Machine-learned estimates follow: all values approximate what the named method would give, and none is a calculation or measurement. Some random noise has been added.

According to surrogate HSE06, the defect-defect binding energy for the first-neighbour pair formed by the Cu-on-Ge substitution and the C interstitial in Ge (Fd-3m) (remark: all defects neutral) equals about 1.5 eV.
For a system consisting of the C_i defect directly beside a substitutional Ba atom in Si (Fd-3m), the surrogate HSE06 pair stabilization energy (energy saved by combining two neutral defects into a neutral complex) is 1.6 eV.
The short answer is that the surrogate HSE06 incremental interstitial binding energy for the Pd interstitial attached to a complex of one vacancy and two Ge on adjoining lattice sites in Si (Fd-3m) (remark: all defects neutral) is about 3.77 eV.
According to surrogate HSE06, the total complex binding energy (summed formation energies of the neutral constituents minus that of the neutral cluster) for the Al3PV cluster in germanium equals 3.10 eV.
Question: For a pair of adjacent defects in SiGe (F-43m) comprising Be on the Ge sublattice and the Si monovacancy, what is the pair binding strength (energy by which the neutral pair lies below its separate neutral constituents) in surrogate HSE06? Answer: 1.4 eV.
Q: What is the surrogate HSE06 vacancy-dopant cluster binding energy (amount by which the neutral cluster lies below all its isolated neutral parts) for a vacancy whose nearest neighbours include one Sn and three Mg in silicon? A: 6.0 eV.
With the surrogate HSE06 functional, the incremental interstitial binding energy for the Mn interstitial trapped by the dopant-decorated vacancy Te2V in silicon (remark: all defects neutral) works out to 2.27 eV.
Surrogate HSE06 | Na occupying one Si site next to the Fe_Si substitutional defect in SiGe, ordered as zinc blende (the real alloy is random) | pair dissociation energy (energy needed to split the neutral pair into isolated neutral defects) | 0.81 eV
